Machine-learning estimates for materials that may not exist (not first-principles results)

[ML-DFT (r2SCAN)] InNi2Sn (P4/mmm, #123): density = 9.3 g/cm3
[ML-r2SCAN+rVV10] Fe2S (Cmcm): density = 5.41 g/cm3